Surrogate-model predictions

Task: estimate the surrogate HSE06 result for an extra, interstitial Mn atom next to an O atom at an interstitial site in monoclinic ZrO2.
Answer: fixed-charge binding energy (q = +2) 0.85 eV

Task: estimate the estimated HSE06 result for the F_C–V_C complex with charge -1 in SiC (4H).
Answer: energy barrier for diffusion (excluding formation) 3.7 eV

Task: estimate the surrogate HSE06 result for a complex of Si in place of one Hf atom and interstitial C in polar orthorhombic HfO2.
Answer: binding energy, neutral complex from neutral partners 2.05 eV

Q: What does ML-HSE06 give for Y on Ga's site next to interstitial C in wurtzite GaN in P63mc (remark: shallow levels aren't counted)?
A: The 0/-1 thermodynamic level below the CBM is 0.38 eV.

Q: What does surrogate r2SCAN give for Ag on the In site paired with a In vacancy with charge -4 in In2O3 (bixbyite)?
A: The migration enthalpy is 2 eV.

Q: What does ML-predicted HSE06 give for the Ag_Si-F_O pair in α-quartz SiO2?
A: The E_B (neutral) is 6.75 eV.